Estimated by a model fitted to DFT

surrogate r2SCAN+rVV10 predicts that P6₃/mmc zirconium(101̄0) deposited on I4/mcm diiron boride (211) has an ideal work of separation of 4.15 J/m2.
surrogate r2SCAN+rVV10 predicts that I4̄ Zr₃Te(110) deposited on Pm3̄m potassium zinc fluoride (110) (remark: this method failed a lab check: work of separation) has an ideal work of separation of 2.15 J/m2.
surrogate r2SCAN+rVV10 predicts that F-43m BN(100) on Ama2 Sr2GeSe4(010) has an ideal work of separation of 1.05 J/m2.
surrogate r2SCAN+rVV10 predicts that Fm3̄m nickel(111) deposited on Pnma chrome carbide (001) has an ideal work of separation of 4.62 J/m2.